Machine-learning estimates, not calculations

ML-predicted r2SCAN+rVV10 predicts that I4/mcm Nb5Ge3(110) on Cmcm NiB(010) has a work of separation of 3.41 J/m². ML-predicted r2SCAN+rVV10 predicts that a tetragonal ZrAl$_{3}$ (001)/WC-type MoP (0001) stack has a work of separation of 4.89 J/m². ML-predicted r2SCAN+rVV10 predicts that Immm Na2PtO2(011) on I41/amd ZrSiO4(110) has a work of separation of 0.61 J/m². ML-predicted r2SCAN+rVV10 predicts that Zn (0001) bonded to fluorite-structured SrF$_{2}$ (110) (remark: this method failed a lab check: a work of adhesion's change between two substrates) has a work of separation of 0.37 J/m². ML-predicted r2SCAN+rVV10 predicts that a fcc Cu (110)/rhombohedral GeTe (11-20) stack (remark: this method failed a lab check: work of separation) has a work of separation of 1.87 J/m². ML-predicted r2SCAN+rVV10 predicts that a L12 ScRh$_{3}$ (111)/rhombohedral PdCoO$_{2}$ (01-15) stack has a work of separation of 2.96 J/m². ML-predicted r2SCAN+rVV10 predicts that a cubic SrTiO$_{3}$ (100)/orthorhombic CaZrO$_{3}$ (100) stack has a work of separation of 1.53 J/m². ML-predicted r2SCAN+rVV10 gives Al(111) on LaGaO3(010) (orthorhombic perovskite structure) (remark: this method failed a lab check: a work of adhesion's change between two substrates) a work of separation of 2.33 J/m². ML-predicted r2SCAN+rVV10 predicts that Pnma Co2Si(100) on Fd-3m C(110) (remark: this method failed a lab check: work of separation) has a work of separation of 4.79 J/m². ML-predicted r2SCAN+rVV10 gives Re (0001) bonded to antifluorite-structured Li$_{2}$O (110) (remark: this method failed a lab check: a work of adhesion's change between two substrates) a work of separation of 1.43 J/m². ML-predicted r2SCAN+rVV10 predicts that R-3m Sb2Te3(0001) on R-3m Sb2Te2Se(0001) has a work of separation of 0.33 J/m². ML-predicted r2SCAN+rVV10 gives an orthorhombic Cu$_{3}$Ge (100)/rutile IrO$_{2}$ (101) stack a work of separation of 2.46 J/m².